Surrogate-model predictions for known or invented materials (not first-principles results).

[ML-r2SCAN] In8 Se22 W7 in P6̄: static εr = 13
[ML-r²SCAN and HSE06] As2Fe(CN)6 in P-31m: static εr = 5.1
[ML-r²SCAN+U+rVV10, with HSE06's ε∞] Fe7Al5O18 in P1: static εr = 14
[ML-r2SCAN] Al2 Ca3 Ge3 O12 in P1: static εr = 10
[ML-r²SCAN and r²SCAN+rVV10] Pr1 Rb1 S2 in R3̄m: static εr = 12
[ML-r²SCAN+U+rVV10 and HSE06] Br5 Co1 Rb3 in P1̄: static εr = 5.6
[ML-r²SCAN and r²SCAN+rVV10] Cd1 I6 Tl4 in P4/mnc: static εr = 21
[ML-r²SCAN+U and HSE06] CaMnTeO6 in P312: static εr = 10
[ML-r²SCAN+U+rVV10, with HSE06's ε∞] Ag2 Co1 La1 O2 Se2 in P4/nmm: static εr = 24
[ML-r²SCAN and r²SCAN+rVV10] InC10N2H8Cl2 in C2/m: static εr = 4.7
[ML-r2SCAN] I2 O23 Si10 Zn4 in P1: static εr = 4.9
[ML-r²SCAN+rVV10 and PBEsol+U] As1 Cs2 P2 in P1: static εr = 9
[ML-r²SCAN+U and HSE06] Mn11 Ni3 O18 in R32: static εr = 12
[ML-PBE0] Ca2 O4 Si1 in Pnma: static εr = 8
[ML-r2SCAN] Cl2 Ge1 N1 P1 Sr2 in C2/m: static εr = 11
[ML-PBEsol+U] Lu2 Mn2 O5 in P3̄: static εr = 16
[ML-r2SCAN] Au1 K2 O2 Rb1 in Pnnm: static εr = 8
[ML-PBEsol+U] Ca1 Cu3 Mn4 O12 in I4₁/a: static εr = 24
[ML-r²SCAN+U and HSE06] Li2 Mo2 O10 Pu1 in P1̄: static εr = 8
[ML-r²SCAN and r²SCAN+rVV10] K3CdBr5 in I4/mcm: static εr = 7
[ML-r2SCAN] B6 Mg4 O12 Te1 in I4̄3m: static εr = 8
[ML-r2SCAN] RbScCl4 in P31m: static εr = 7
[ML-r²SCAN and r²SCAN+rVV10] Cs2CuVSe4 in P-42m: static εr = 7
[ML-r²SCANh] Be1 O7 Sn3 in R3: static εr = 11
[ML-r2SCAN] kesterite Ag₂ZnGeSe₄: static εr = 11
[ML-r²SCAN and HSE06] B1 Ca1 Cu1 Nd1 O5 in P4bm: static εr = 14
[ML-r2SCAN] In4SnO8 in Aea2: static εr = 12
[ML-r²SCAN+U and HSE06] Cr2 F14 Ir1 Sn1 in Cmc2₁: static εr = 5.4
[ML-r²SCAN+U+rVV10 and HSE06] CrH₂As₃O₁₀·2H₂O in P2/c: static εr = 6.0
[ML-r²SCAN+rVV10, with HSE06's ε∞] Pd2 S31 Sb6 Zn18 in P2₁: static εr = 12
[ML-r2SCAN] Bi1 Nb1 O6 Sr2 in C2/m: static εr = 77
[ML-r²SCAN+U and HSE06] Hg1 Mg1 Ni2 O4 in P4₂/nmc: static εr = 13